Values estimated by a neural network for materials that may not exist (not calculations):

formula	space group	method	plasmonic quality factor −ε_1/ε_2 at 633 nm
Pd3K2S2	R-3m, rhombohedral	ML-DFT-r2SCAN	0.04